HfOW (space group P4/nmm) / ML-optB86b-vdW / heat of formation: -1.71 eV atom⁻¹
intermetallic Ca$_{2}$ScIr$_{2}$ (space group I4/mmm) / ML-DFT-r2SCAN / rigidity modulus: 28.2 GPa